Approximate values: calculated results with some random noise added.

Result for Cl as an interstitial at the interface of Si on Si0.75Ge0.25(001) (0.83×10¹⁴ per cm²) (remark: the alloy is an ordered stand-in), approximate r2SCAN level, segregation energy from bulk Si: about -0.09 eV.
Approximate r²SCAN+rVV10 predicts the work of separation for Pb (111) bonded to Sr-terminated SrHfO3 (101) (remark: this method failed a lab check: a work of adhesion's change between two substrates) to be 0.7 J/m^2.
In approximate HSE06, the (+/0) level relative to the valence band maximum associated with Y on Al's site in α-Al2O3 (R-3c) is -0.15 eV.
When an Al0.625Ga0.375As0.8125P0.1875/Al0.375Ga0.625As heterostructure on GaAs(110) is treated with approximate HSE06 + SOC, the valence band lineup (Al0.625Ga0.375As0.8125P0.1875 measured from Al0.375Ga0.625As) is -0.33 eV.
[approximate r²SCAN with HSE06 band edges] The hole injection barrier for NbGa3 on AlGaN2(0001) (remark: this method failed its lab check) is 1.87 eV.
For substitutional germanium on the silicon site paired with antisite silicon on the nitrogen sublattice in beta-Si3N4 (remark: Ge_Si–Si_N(+1) can rearrange into a lower defect; the host may rearrange around Ge_Si–Si_N(+1); Ge_Si–Si_N(0) can rearrange into a lower defect; Ge_Si–Si_N can rearrange into a lower defect), the metastable donor ionization energy (+/0) expected from approximate HSE06 is 2.71 eV.
Method: approximate r2SCAN; property: acceptor ionization energy (0/−); structure: a vacant germanium site paired with a hydrogen interstitial defect in zinc-blende Si0.5Ge0.5 (alloy in an ordered configuration) (remark: v_Ge–H_i(0) can rearrange into a lower defect; v_Ge–H_i(-1) can rearrange into a lower defect); value: -0.09 eV.
The E(d = 4.68 Å) − E(nearest pair) for q = -2 (lowest found) obtained with approximate r2SCAN for substitutional phosphorus on the selenium site paired with substitutional phosphorus on the selenium site in 2H-WSe2 (remark: P_Se–P_Se(-2) has its parts in two layers) is about -0.01 eV.
We consider Cl on O's site next to Mg on Al's site in alpha-Al2O3 (R-3c), for which the approximate HSE06 Eb for neutral pair from neutral constituents (positive means attraction) is about 8.0 eV.
Approximate HSE06 | substitutional boron on the aluminum site paired with substitutional boron on the aluminum site in wurtzite AlN | metastable (0/−) level's depth below the conduction band minimum | -0.38 eV
